Estimates for ideal, clean interfaces

{"formula": "cubic Ti2C (110) deposited on tetragonal TaAs (101)", "xc": "estimated r2SCAN+rVV10", "separation work [J/m²]": 4.05}